Estimates, from a fitted model

compound | ML-estimated ionization potential [eV]
Co2S3, 5.7
Cs3N, 2.5
PNI2, 6.1
ErS3, 6.6
BAs0.05P0.95, 6.2
ZrS0.39Se1.61, 6.4
Sn2SeS, 4.9
CaMg2P2, 4.6
Zn1.31Al0.69N2, 5.4
CsTeCl3, 6.2
Mg5NbN5, 4.7